crystal	symmetry	system	theory	result
Sr6TeSe5	P21, no. 4	T = 300 K	ML-r2SCAN+rVV10	isotopically pure lattice thermal conductivity 5.4 W/(m K)
Mg2Hg2SeS3	Cmcm, no. 63	-	ML-DFT-r2SCAN	mean lattice thermal conductivity with one isotope of each element at 300 K by the Boltzmann equation in r2SCAN 1.14 W/(m K)
SrBeO2	P3121, no. 152	T = 300 K	ML-DFT-r2SCAN	isotopically pure lattice thermal conductivity 7.4 W/(m K)
Ca2ZnZrS5	Cmc21, no. 36	T = 300 K	ML-DFT-r2SCAN	isotopically pure lattice thermal conductivity 1.53 W/(m K)
Sc3Ti5O12	R3, no. 146	temperature: 300	ML-DFT-r2SCAN	mean lattice thermal conductivity with one isotope of each element at 300 K by the Boltzmann equation in r2SCAN 8.3 W/(m K)
Li7PS2	P3m1, no. 156	temperature: 300	ML-r2SCAN+D4	mean lattice thermal conductivity with one isotope of each element at 300 K by the Boltzmann equation in r2SCAN 2.94 W/(m K)
MgB2C2N2	P-3m1	temperature: 300	ML-DFT-r2SCAN	mean lattice thermal conductivity with one isotope of each element at 300 K by the Boltzmann equation in r2SCAN 95 W/(m K)
Ru2WO6	P321, no. 150	T = 300 K	ML-r2SCAN+U	isotopically pure lattice thermal conductivity 13.2 W/(m K)
Lu6Y4Te15	R3m, no. 160	T = 300 K	ML-DFT-r2SCAN	isotopically pure lattice thermal conductivity 1.58 W/(m K)
MgCo2O4	I41/amd, no. 141	T = 300 K	ML-r2SCAN+U	isotopically pure lattice thermal conductivity 58 W/(m K)
Ba2TaN3	C2/c	at 300 K	ML-DFT-r2SCAN	isotopically pure lattice thermal conductivity 1.80 W/(m K)
Cr2W2O9	P21/c, no. 14	T = 300 K	ML-DFT-r2SCAN	isotopically pure lattice thermal conductivity 13.3 W/(m K)
LiMgAlAs2	Cccm	-	ML-DFT-r2SCAN	mean lattice thermal conductivity with one isotope of each element at 300 K by the Boltzmann equation in r2SCAN 3.5 W/(m K)
RbPmS2	P3m1, no. 156	temperature: 300	ML-DFT-r2SCAN	mean lattice thermal conductivity with one isotope of each element at 300 K by the Boltzmann equation in r2SCAN 3.4 W/(m K)
FeLuY2O6	R3, no. 146	T = 300 K	ML-r2SCAN+U	isotopically pure lattice thermal conductivity 6.9 W/(m K)
SrCaMg4BiSb3	P3m1, no. 156	T = 300 K	ML-DFT-r2SCAN	isotopically pure lattice thermal conductivity 3.6 W/(m K)